Approximate values from a learned model (not simulated directly)

ML-r2SCAN meta-GGA run on Mg2ZnGa9 in P4mm finished: reflectance (450 nm) = 90 %